# Output of a DFT surrogate for real and hypothetical materials (not simulated directly)

With ML-r²SCAN, we obtain for Cd3Sn2O7 (Cmc21) an electron effective mass along c of 0.183 m0. With ML-r2SCAN shifted to the HSE06 gap + SOC, we obtain for K2BiWO4(AsO4) (Ibca) an Abbe number V<sub>d</sub> of 28.1. Calculations on K<sub>2</sub>InF<sub>6</sub> (P-1, No. 2) with ML-r2SCAN+U yield a vibrational free energy at 100 K of 33.6 meV per atom. Calculations on C<sub>4</sub>N<sub>2</sub>Se<sub>2</sub>ICl (Pnma, No. 62) with ML-r2SCAN+rVV10 yield an electron effective mass along c of 3.9 m0.